Estimates, from a fitted model

# ML-estimated dielectric constant
Ag₂S₀.₁₅Se₁.₈₅O₅: 10.1
tetragonal AlNbO₆Ti [#136]: 34.7
CeO₁₄P₆Sr₃: 7.4
ordered K₁.₇₅Na₀.₂₅WO₄: 6.5
Na₀.₈Ag₁.₂MoO₄: 8.7
tetragonal PbZr₀.₅₁Ti₀.₄₉O₃ [#99]: 312
CO₉Rb₂Si₃: 5.9
Ca₂CoS₆Te: 12.4
BeO₄Sm₂: 19.2
monoclinic In₆Pb₅S₁₄ [#14]: 49.6
GaO₄V: 10.5
Be₀.₉₈Cu₀.₀₂O: 7.0
Al0.98Fe0.02HO2: 8.6
K₃Sc₃Te₁₂Tl₄: 18.3
In₀.₉₃B₀.₀₇N: 13.5
Ca₃NbO₉PrRu: 23.1
AlNbO₆Sn: 19.6
TeSn₀.₄₃Co₀.₅₇O₃: 12.0
HLiNb₂O₇Sr: 48.3
ErI₁₁Te₂: 7.0
LaMoO₆Ta: 30.3
rhombohedral Co₂O₆ScTa [#146]: 19.2
monoclinic HoO₈Rb₃V₂ [#11]: 10.5
Na₀.₅Ag₁.₅MoO₄: 9.0
CsO₈W₂Yb: 14.5
Au₂O₉Y₄: 13.2
K3LaTaP3O13: 9.7
Al₂Cl₄O₁₃: 5.2
monoclinic CaGeTi₀.₉₆Sn₀.₀₄O₅ [#15]: 55
KS₄SrV: 10.4
KTa₀.₇₂Nb₀.₂₈O₃: 404